# Machine-learning estimates for real and hypothetical materials

We ran ML-r2SCAN+rVV10 on Fm-3m SrTe(100) on P-1 HfZrO4(001) [baddeleyite (001)] (remark: this method failed a lab check) and found that its work per unit area to separate the interface into two free surfaces is 0.84 J m-2. We ran ML-r2SCAN+rVV10 on a film of hexagonal WS2 (0001) on rhombohedral KYS2 (0001) (remark: this method failed a lab check) and found that its work per unit area to separate the interface into two free surfaces is 0.27 J m-2. We ran ML-r2SCAN+rVV10 on a film of Cu3Au-type VIr3 (110) on orthorhombic SrSnO3 (001), fit 2 (remark: this method failed a lab check) and found that its work per unit area to separate the interface into two free surfaces is 2.91 J m-2. We ran ML-r2SCAN+rVV10 on a film of body-centered cubic Na (110) on monoclinic ZrO2 (110) (remark: this method failed a lab check) and found that its work per unit area to separate the interface into two free surfaces is 0.85 J m-2. When a film of cubic BaO (100) on orthorhombic LaRhO3 (001), fit 2 is calculated with ML-r2SCAN+rVV10 (remark: this method failed a lab check), the work per unit area to separate the interface into two free surfaces is 1.03 J m-2. We ran ML-r2SCAN+rVV10 on a film of monoclinic Pt3Si (10-1) on SiO2 (100) [I-42d] (remark: this method failed a lab check) and found that its work per unit area to separate the interface into two free surfaces is 2.14 J m-2. When C2/m TaAs2(100) on Pm-3m Na3OCl(100) is calculated with ML-r2SCAN+rVV10 (remark: this method failed a lab check), the work per unit area to separate the interface into two free surfaces is 1.47 J m-2. When a film of cubic TmAu (111) on SiC (110) [F-43m] is calculated with ML-r2SCAN+rVV10 (remark: this method failed a lab check), the work per unit area to separate the interface into two free surfaces is 2.87 J m-2. When a film of hexagonal BeO (11-20) on tetragonal Ga2AsP (100) [zincblende (110)] is calculated with ML-r2SCAN+rVV10 (remark: this method failed a lab check), the work per unit area to separate the interface into two free surfaces is 0.37 J m-2. When a film of CrB-type TaB (111) on trigonal GaAsO4 (01-12) is calculated with ML-r2SCAN+rVV10 (remark: this method failed a lab check), the work per unit area to separate the interface into two free surfaces is 2.28 J m-2. When a film of cubic FeNi3 (100) on rhombohedral Ag3AsSe3 (11-20) is calculated with ML-r2SCAN+rVV10 (remark: this method failed a lab check), the work per unit area to separate the interface into two free surfaces is 2.40 J m-2. When a film of cubic NdB6 (111) on orthorhombic SiSe2 (010) is calculated with ML-r2SCAN+rVV10 (remark: this method failed a lab check), the work per unit area to separate the interface into two free surfaces is 0.29 J m-2. We ran ML-r2SCAN+rVV10 on Fm-3m NdS(100) on Cmcm Hf3AlN(001) (remark: this method failed a lab check) and found that its work per unit area to separate the interface into two free surfaces is 1.64 J m-2. When a film of tetragonal TlInSe2 (100) on hexagonal WB2 (0001) is calculated with ML-r2SCAN+rVV10 (remark: this method failed a lab check), the work per unit area to separate the interface into two free surfaces is 2.35 J m-2. We ran ML-r2SCAN+rVV10 on a film of tetragonal ZnGa2S4 (100) on hexagonal MoSe2 (0001) (remark: this method failed a lab check) and found that its work per unit area to separate the interface into two free surfaces is 0.17 J m-2. We ran ML-r2SCAN+rVV10 on Fm-3m SnTe(110) on P6/mmm YCu5(0001) (remark: this method failed a lab check) and found that its work per unit area to separate the interface into two free surfaces is 1.74 J m-2. When a film of orthorhombic SnS (100) on trigonal TiSe2 (0001) is calculated with ML-r2SCAN+rVV10 (remark: this method failed a lab check), the work per unit area to separate the interface into two free surfaces is 0.39 J m-2. When a film of cubic InSb (110) on SiO2 (101) [I-42d] is calculated with ML-r2SCAN+rVV10 (remark: this method failed a lab check), the work per unit area to separate the interface into two free surfaces is 1.38 J m-2. When a film of cubic LaZn (110) on cubic CsPbF3 (100) is calculated with ML-r2SCAN+rVV10 (remark: this method failed a lab check), the work per unit area to separate the interface into two free surfaces is 1.39 J m-2. When P4/mmm MnIr(112) on Fm-3m Ag(100) is calculated with ML-r2SCAN+rVV10 (remark: this method failed a lab check), the work per unit area to separate the interface into two free surfaces is 2.85 J m-2. We ran ML-r2SCAN+rVV10 on a film of cubic Sc3InN (110) on cubic Cu3NbS4 (110) (remark: this method failed a lab check) and found that its work per unit area to separate the interface into two free surfaces is 2.09 J m-2. We ran ML-r2SCAN+rVV10 on a film of face-centered cubic Au (111) on α-GaGeTe (0001) (remark: this method failed a lab check) and found that its work per unit area to separate the interface into two free surfaces is 0.62 J m-2. We ran ML-r2SCAN+rVV10 on P63/m Nb3Te4(10-10) on P4/mmm FePt(001) (remark: this method failed a lab check) and found that its work per unit area to separate the interface into two free surfaces is 2.23 J m-2. We ran ML-r2SCAN+rVV10 on a film of tetragonal Ni3P (110) on tetragonal AlInP2 (112) [zincblende (110)] (remark: this method failed a lab check) and found that its work per unit area to separate the interface into two free surfaces is 1.57 J m-2.